| Formula | Symmetry | Case | Functional | Remark | Result |
|---|---|---|---|---|---|
| Li6Bi7Te14 | P2, no. 3 | - | ML-r2SCAN+rVV10 | - | average linear thermal expansion coefficient at 300 K 20 ×10⁻⁶ K⁻¹ |
| In0.6875Ga0.3125As0.625P0.375/AlGaAs (Al fraction 0.9375) heterojunction, strained to InP (001) | - | - | ML-HSE06 with spin–orbit coupling | this method failed a lab check | conduction band offset of the second layer with respect to the first layer 0.6 eV |
| amorphous Zn69Ga21In10 oxide | - | - | ML-r2SCAN+rVV10 | a learned potential made the glass | Young's modulus 95 GPa |
| Mg2Ga2Se3S | C2, no. 5 | - | ML-HSEsol | - | ΔHf -1.0 eV atom⁻¹ |
| CdBeSe2(010) surface | Cm, no. 8 | from the bulk band edges | ML-HSE | - | valence band maximum below the vacuum level 6.1 eV |
| Mn5InAg2O12 | I4_1/amd, no. 141 | - | ML-r2SCAN+U | - | rigidity modulus 56 GPa |
| MgF2(101)–Ru(0001) interface | - | - | ML-r2SCAN+rVV10 | this method failed a lab check | work of separation 0.7 J/m2 |
| amorphous Ba68Al32 oxide | - | - | ML-r2SCAN with HSE06's shift | a learned potential made the glass; this method failed a lab check | estimated Tauc-plot optical bandgap 4.3 eV |
| a-Si0.67Ta0.33O2.165 | - | - | ML-r2SCAN+rVV10 | a learned potential made the glass | formation energy -3.0 eV atom⁻¹ |
| TaPt on HfO2 | - | - | ML-r²SCAN | a learned potential made the glass | work of adhesion Wad for rigid separation 3.1 J/m2 |
| BaMoAsO6 | P312, no. 149 | - | ML-r2SCAN+U | - | mh 4 m₀ |
| Ca2CuS | Amm2, no. 38 | - | ML-r²SCAN | - | intraband plasma frequency 3.1 eV |